Estimates, from a fitted model

# ML-estimated coefficient of thermal expansion [×10⁻⁶ K⁻¹]; ML-estimated Vickers hardness [gigapascals]; ML-estimated formation enthalpy [eV/atom]; ML-estimated Young's modulus [GPa]
magnesium hafnate is 7.6 11.7 -3.55 252
CaNb4O11 is 6.4 8.2 -3.00 142
Mo$_{0.1}$W$_{0.9}$O$_3$ (molybdenum tungsten oxide) is 5.5 7.2 -2.16 179
K2W3Te2O14 is 16 3.93 -1.95 65
Mo$_2$GaB (molybdenum gallium boride) is 8 7.4 -0.33 290
Ti$_3$Si$_{0.47}$Ge$_{0.53}$C$_2$ is 9 3.52 -0.90 317
CaAs$_{0.06}$P$_{1.94}$H$_6$O$_9$ is 19 1.93 -1.95 48.8
Cu$_2$SiO$_4$ is 9 7.4 -1.79 143
Hg$_2$Mo$_2$O$_7$ (mercury molybdenum oxide) is 13 3.55 -1.50 69
CsGaO4Si is 12 6.0 -2.71 67
Sr$_{1.6}$Ca$_{2.4}$TbB$_3$O$_{10}$ [Cm, No. 8] is 8 6.1 -3.28 109
MgTi$_3$O$_2$ (magnesium titanium oxide) is 10 5.4 -2.04 218
Gd$_4$Cr$_6$Si$_3$O$_{18}$ is 9 12.0 -2.97 176
HfS2Cl12 is 31 0.76 -0.87 13.8
Sm$_{0.92}$Er$_{0.08}$ intermetallic is 13 0.68 -0.05 50
platinum trifluoride is 18 3.45 -1.24 41.2
CrNO$_3$ is 17 3.87 -1.10 99
FeNiW$_3$O$_8$ (iron nickel tungsten oxide) is 7.1 9.4 -1.83 183
Na2F is 44 0.72 -1.90 27.9
Zr$_2$ScC (zirconium scandium carbide) is 6.7 5.2 -0.62 139
WSO$_6$ is 15 4.14 -1.73 68
SnZr$_3$O$_8$ (tin zirconium oxide) is 6.2 10.0 -3.34 204
Sr$_3$PrBH$_6$S$_9$ is 18 2.08 -1.24 42.2
V0.75Ti0.25ZrF7 [Pm-3m] is 3.0 4.80 -3.65 81
Na$_{0.98}$Fe$_{0.5}$Ga$_{0.5}$O$_2$ (sodium iron gallium oxide) [R-3m, No. 166] is 12 5.6 -1.99 170
K2NiH4Se2S10 [P-1] is 27 1.52 -0.39 24.7
Zr$_2$NO is 9 14.5 -2.42 297
Hf2CaN is 8 5.2 -0.99 149
TbZn$_3$ intermetallic is 17 3.50 -0.40 109
V$_2$AsN$_3$ is 9 12.4 -0.66 320
LaLiTe$_{0.6}$Se$_{1.4}$ [P-42$_1$m, No. 113] is 16 2.22 -1.85 60
Na0.99Cr0.5Ti1.5O4 is 13 7.5 -2.92 164